Predictions of a model fitted to DFT (not calculations):

[ML-r²SCAN shifted to the HSE06 gap] Ca₂LaAgF₈ (space group I4/mmm, no. 139): long-wavelength birefringence = 0.0033
[ML-r²SCAN+rVV10 with HSE06 band edges] Rb₂In₆As₄Se (space group Fmm2, no. 42), Sb_{Se}, growth conditions giving the lowest defect formation energy (remark: further charges may be stable): defect formation energy at the valence band maximum (q = +2) = 1.36 eV